Crystal, Symmetry, Functional, Remark, Result
Na0.94Ge0.06Ox glass, -, ML-r2SCAN+rVV10, a learned potential made the glass, per-atom formation energy -1.65 eV/atom
AsOBr3, Pnma, ML-r2SCAN+rVV10, -, hole effective mass 2.84 m₀
Zr2Al2Fe2SO3F14, Pnma, ML-r2SCAN+U, -, hole effective mass 41 m₀
InGaAs2(110) with an AuSn overlayer, -, ML-r2SCAN meta-GGA, -, interface energy 0.57 J/m2